Provenance: each value below was estimated by a machine-learned model emulating the named method, and none was calculated or measured. Some random noise has been added.

ML-estimated r2SCAN relaxed film-substrate work of separation for RuAl(110) in contact with α-MoB-type MoB(112) across an interface containing 1/3 ML of O (remark: not checked against measurements): 2.7 J/m^2.
This section concerns the Cu3Au(111)-on-TiO2(110) (rutile type) interface carrying an amount of H equivalent to 0.62 ML (remark: this method failed a lab check: a work of adhesion's change between two substrates), whose work of adhesion (energy per area to part the interface into relaxed surfaces, leaving the impurity where the energy is lower) in ML-estimated r²SCAN+rVV10 is 0.7 J/m^2.
For an interface holding F impurities at 6.5e14 cm⁻² between Cr(110) and A-type sesquioxide-type La2O3(0001) (remark: not checked against measurements), the ML-estimated r2SCAN relaxed adhesion energy (work per area to split the interface, minimized over which surface keeps the impurity) is 1.6 J/m^2.
[ML-estimated r2SCAN] The relaxed separation energy per unit area for W-terminated CuAl2-type W2B(001) coated with Bi(0001), with N at 6.5 atoms per nm² at the boundary (remark: not checked against measurements) is about 0.6 J/m^2.
With ML-estimated r²SCAN+rVV10, the work of separation (relaxed separated slabs minus the joined interface, per unit area, with the impurity on its preferred side) for In(101)/rock salt-type VN(001) with F impurities at 5.2e14 cm⁻² between film and substrate (remark: this method has passed no lab check, and failed one on pairs that react) is about 1.3 J/m^2.
The ML-estimated r2SCAN functional places the relaxed work of separation (cost per unit area of detaching the film, with the impurity on the more favourable face) for monoclinic tungsten trioxide-type WO3(010) coated with CuPd(110), with 6.3 S atoms per square nanometre at the boundary (remark: not checked against measurements) at about 0.21 J/m^2.
For a system consisting of Nb(110) deposited over 7.1e14 Cl atoms per square centimetre on ζ-Fe2N-type Mo2C(111) (remark: this method has passed no lab check, and failed one on pairs that react), the ML-estimated r²SCAN+rVV10 work of separation (relaxed, with the impurity staying on whichever surface gives the lower energy) is 0.8 J/m^2.
Our ML-estimated r²SCAN+rVV10 estimate of the work of separation after relaxation for the Ga(010)/fluorite-type NiSi2(110) interface with 7.8e14 Cr atoms per square centimetre (remark: this method has passed no lab check, and failed one on pairs that react) is 2.8 J/m^2.
In this work, the film-substrate work of separation (including relaxation, with the impurity remaining on the surface where it is more stable) for Sn(100) on ruthenium diboride-type OsB2(210) with O at a coverage of 0.83 ML trapped beneath the film (remark: this method has passed no lab check, and failed one on pairs that react) at the ML-estimated r²SCAN+rVV10 level is 1.84 J/m^2.
For the film-substrate work of separation (including relaxation, with the impurity remaining on the surface where it is more stable) of RuAl(110) on rhombohedral perovskite-type LaAlO3(10-14) with 7.4 atoms of C per square nanometre where the two meet (remark: this method failed a lab check: a work of adhesion's change between two substrates), ML-estimated r²SCAN+rVV10 yields 1.48 J/m^2.
Entry for an interface holding N at a dose of 1.1e15 cm^-2 between Cu(111) and rutile-type RuO2(110) (remark: not checked against measurements): ML-estimated r2SCAN work of separation (relaxed separated slabs minus the joined interface, per unit area, with the impurity on its preferred side) = 0.0 J/m^2.
Using ML-estimated r2SCAN, we find that the relaxed separation work (lower of the values for leaving the impurity on the film or on the substrate) for In(101) bonded to B-terminated aluminium diboride-type VB2(0001) with C at an areal density of 8.6 nm^-2 in between (remark: not checked against measurements) is about 0.60 J/m^2.
ML-estimated r2SCAN predicts the relaxed film-substrate work of separation for an interface holding Cl at an areal density of 7.9 nm^-2 between Bi(0001) and TaN-terminated TaN(10-11) (tungsten carbide type) (remark: not checked against measurements) to be about 0.0 J/m^2.
Within the ML-estimated r2SCAN approximation, the relaxed interfacial work of separation for Ti(0001) on rutile-type ZnF2(100) with 2.7 atoms of S per square nanometre where the two meet (remark: not checked against measurements) takes the value 2.17 J/m^2.
Turning to aluminium diboride-type YB2(10-11) coated with NiAl(110), with 4.2e14 atoms/cm² of Cl at the boundary (remark: not checked against measurements), the ML-estimated r2SCAN relaxed work of adhesion amounts to 0.1 J/m^2.
Method: ML-estimated r²SCAN+rVV10; property: work of separation (relaxed separated slabs minus the joined interface, per unit area, with the impurity on its preferred side); structure: the Cr(110)/scheelite-type PbWO4(101) interface after the addition of 0.61 ML of O (remark: this method failed a lab check: a work of adhesion's change between two substrates); value: 0.37 J/m^2.
In this work, the relaxed work of separation (cost per unit area of detaching the film, with the impurity on the more favourable face) for Cr(110) on HfO2(-111) (baddeleyite type) with 9.2 atoms of Cl per square nanometre where the two meet (remark: this method failed a lab check: a work of adhesion's change between two substrates) at the ML-estimated r²SCAN+rVV10 level is about 0.49 J/m^2.
